Estimates for ideal, clean interfaces

Formula, Method, Remark, Ideal work of separation [J m⁻²]
orthorhombic Mo2C(101) covered by tetragonal CrO2(100), estimated r2SCAN+rVV10, -, 3.03
I4/mmm In(101) on Pnnm RuAs2(010), estimated r2SCAN+rVV10, this method failed a lab check: work of separation, 1.36
orthorhombic YGe3(010) covered by tetragonal MoSi2(001), estimated r2SCAN+rVV10, -, 2.66
rhombohedral Ti5Al2C3(0001) covered by hexagonal Pt2B(0001), estimated r2SCAN+rVV10, -, 5.95
cubic CdS(110) covered by cubic Li2Te(110), estimated r2SCAN+rVV10, -, 0.45
trirutile MgSb2O6(001) covered by tetragonal LaOCl(001), estimated r2SCAN+rVV10, -, 0.55
face-centered cubic Au(110) covered by tetragonal MnGa(001), estimated r2SCAN+rVV10, -, 3.44
orthorhombic KO(110) covered by tetragonal Zr5Te4(110), estimated r2SCAN+rVV10, this method failed a lab check: work of separation, 0.75
monoclinic CuAl(10-1) covered by orthorhombic ZrSi(111), estimated r2SCAN+rVV10, -, 2.47
cubic TiRu(111) covered by fcc Cu(111), estimated r2SCAN+rVV10, -, 3.62
rhombohedral Bi4Se3(0001) covered by cubic PrH2(111), estimated r2SCAN+rVV10, -, 1.18
CuAu(101) coating on Ni2B(112), estimated r2SCAN+rVV10, "this method has passed no lab check, and failed one on pairs that react", 2.99